Machine-learning estimates, not calculations

crystal  space group  case  theory  result
CuAu-type In0.5Ga0.5As  -  interstitial H paired with W replacing Ga (H_i–W_Ga), an ordered alloy  estimated HSE06  binding energy (positive if they attract) (W_Ga(+1) + H_i(+1) + e⁻ → W_Ga–H_i(+1)) 0.05 eV
bixbyite yttrium oxide  -  interstitial Be paired with Ca replacing Y (Be_i–Ca_Y)  estimated HSE06  binding energy (positive if they attract) (Ca_Y(0) + Be_i(+2) → Ca_Y–Be_i(+2)) 0.38 eV
ZnTe (zinc telluride)  F-43m  vacancy-mediated Si diffusion on the Te sublattice, zinc-blende, charge state -2  ML-predicted r2SCAN  migration barrier 2.1 eV
diamond cubic silicon  -  interstitial Si paired with Sc at a substitutional site (Si_i–Sc_Si)  ML-HSE06  binding energy (positive if they attract) (Fermi level at mid-gap) 1.98 eV
rhombohedral perovskite lanthanum aluminate  -  antisite O on the Al sublattice paired with B replacing La (O_Al–B_La)  estimated HSE06  binding energy (positive if they attract) (Fermi level at the valence band's top) 0.53 eV
Si2N2O  Cmc21  interstitial Fe next to interstitial Mn  ML-HSE06  binding energy (positive if they attract) (between neutral defects) 0.82 eV
SiC (silicon carbide)  P63mc  diffusion of interstitial Sn, 4H, charge state +4  estimated r2SCAN  migration barrier 3.15 eV
BN (boron nitride)  F-43m  B vacancy defect paired with Na replacing B (v_B–Na_B)  ML-predicted HSE06  binding energy (positive if they attract) (Na_B(+1) + v_B(0) → Na_B–v_B(+1)) 3.55 eV